Surrogate-model predictions

* body-centered tetragonal In (101) deposited on cubic InP (100): ML-estimated r²SCAN+rVV10 (remark: this method failed a lab check: work of separation) W_sep 1.2 J/m2
* C2/c LuNbO4(22-1) on Pmn21 Cu2CdSiS4(010): ML-estimated r²SCAN+rVV10 W_sep 0.71 J/m2
* cubic ZnSe2 (100) deposited on cubic CdSe (110): ML-estimated r²SCAN+rVV10 W_sep 0.41 J/m2
* cubic CoSi2 (110) deposited on fcc Pt (100): ML-estimated r²SCAN+rVV10 W_sep 4.86 J/m2
* P63mc GaN(0001)A on F-43m BP(111)B: ML-estimated r²SCAN+rVV10 W_sep 4.4 J/m2
* bcc Nb (100) deposited on tetragonal Ti5Si4 (001): ML-estimated r²SCAN+rVV10 W_sep 4.31 J/m2
* Rh (111)/In2O3 (11−20) (corundum type) stack: ML-estimated r²SCAN+rVV10 (remark: this method failed a lab check: a work of adhesion's change between two substrates) W_sep 1.81 J/m2
* orthorhombic SiSe2 (010) deposited on cubic CdSe (100): ML-estimated r²SCAN+rVV10 W_sep 0.31 J/m2
* orthorhombic FeAl3Si2 (001) deposited on defect chalcopyrite ZnAl2Te4 (100): ML-estimated r²SCAN+rVV10 (remark: this method failed a lab check: work of separation) W_sep 1.11 J/m2
* P-3m1 SiTe2(01-11) on P-3m1 HfS2(0001): ML-estimated r²SCAN+rVV10 (remark: this method failed a lab check: work of separation) W_sep 0.2 J/m2
* rhombohedral LaCuO3 (01-12) deposited on hexagonal Zr (0001): ML-estimated r²SCAN+rVV10 W_sep 8.82 J/m2
* antifluorite Ir2P (100) deposited on L12 VIr3 (111): ML-estimated r²SCAN+rVV10 W_sep 5.38 J/m2